Estimates, from a fitted model

For each compound: ML-estimated Debye temperature [K]; ML-estimated bulk modulus B [GPa]; ML-estimated polycrystalline Young's modulus [GPa]
ErGe2Ru3 | 345 186 206
EuTl2SiSe4 | 144 28.2 30.5
Sm1.97Co0.93Mg3.03 | 255 47.4 60
Ba2Fe3Sb2O2 | 255 67 93
Eu5CuPb3 | 152 32.9 45.6
Ba0.92Ni4Sb8.34Sn3.66 (Im-3) | 263 79 110
Ca3Ga4Sb4O15 | 317 60 69
LaMnSi3 | 397 98 159
CsAgBi2 | 114 20.4 24.0
Sm2B3Ag | 385 108 168
Nb0.99Rh0.01 | 269 174 86
TiCO4 | 472 55 86
Bi1.6Pb0.4Pd | 152 65 56
LaSiP | 374 84 118
ErMgIn | 281 60 98
KPNi | 269 39.4 50
CeMn3Te4 | 189 39.7 55
KYSe2 | 256 39.5 62
Zn2Sm3Ru3O14 | 426 156 167
Tm0.64Dy0.36Al2 | 382 85 141
NaTaS2 | 356 90 133
CaSi3Cu | 485 86 125
Pt0.95In0.05 | 232 272 162
SInCu2 (Fm-3m) | 235 79 76
Ca0.2Cu0.8 | 303 87 91
Pb0.3Sn0.82Se0.18Te0.7 | 173 37.6 51
GdIn2Au1.25Pt3.75 | 201 154 123
SrGe3Au | 258 76 79
LaMg4Ag (P-62m) | 257 44.9 52
In5Pd2 | 239 84 102
CrK3P6 | 275 25.1 35.9
DySc2Ge4 | 343 91 138